Task: estimate the ML model of a dielectric-dependent hybrid + spin-orbit coupling result for a NaSbO3/BiAl0.5Ga0.5O3 heterostructure, pseudomorphic on KTa0.75Nb0.25O3(001) (remark: this method failed a lab check).
Answer: hole barrier from the first layer into the second -1.26 eV

Task: estimate the ML model of a dielectric-dependent hybrid + spin-orbit coupling result for SrHfₓTi₁₋ₓO₃ (x = 0.5)/CaSnO₃, pseudomorphic on NdCrO₃(001) (remark: this method failed a lab check).
Answer: hole barrier from the first layer into the second 0.62 eV